# Estimates from a network trained on simulations for known or invented materials (not simulated directly)

F(O) in Ge(SO3)2 (space group P21/c, No. 14) was studied in ML-r²SCAN with HSE06 band edges (remark: further charges may be stable), where its (0/+1) thermodynamic transition level above the valence band edge equals 2.48 eV. Within ML-r²SCAN+rVV10, a-La0.33Ge0.4Se0.27 (remark: a learned potential made the glass) is found to have an E-modulus of 50.8 GPa. Within ML-HSE06, Mn(Nb) in AgNbS3 (space group Pnma, No. 62) (remark: further charges may be stable) is found to have a (−1/0) thermodynamic transition level above the valence band edge of 0.22 eV. Within ML-r²SCAN+rVV10, Pb(001) on WSi2(001) (molybdenum disilicide structure) (remark: this method failed a lab check) is found to have a W_sep of 1.39 J m-2. Ca3Al4V2Si6Ag3 (space group P63/mmc, No. 194) was studied in ML-r2SCAN, where its Drude plasma energy ħΩ_p equals 2.23 eV. a-Ge0.26Se0.74 was studied in ML-r²SCAN+D3 (remark: a learned potential made the glass), where its predicted band gap excluding tail states equals 1.78 eV. Within ML-BEEF-vdW, on RPBE's structures, the (100) surface plane of Y7Se8 (space group Fm-3m, No. 225) is found to have a BEEF-vdW-computed energy of adsorption for CO of -0.67 eV. Within ML-r²SCAN, quasi-harmonic to first order, In8Sn15As9 (space group P-4m2, No. 115) is found to have a r2SCAN-calculated average linear thermal expansivity at T = 300 K of 6.5 ppm/°C. Within ML-r2SCAN, Bi2In4O9 (space group Amm2, No. 38) is found to have a modulus of rigidity of 44.7 GPa. Ra7Ca2Mn3Ta2O20 (space group R-3m) was studied in ML-r²SCAN+U, where its modulus of rigidity equals 62 GPa. a-Ga0.63Zn0.23In0.08Sn0.06O1.42 was studied in ML-r²SCAN+rVV10 (remark: a learned potential made the glass), where its E-modulus equals 111 GPa. Within ML-r2SCAN, Mn18Be8Zn17Ni10Ge3 (space group Cmmm, No. 65) is found to have a predicted electronic band gap of 0.00 eV.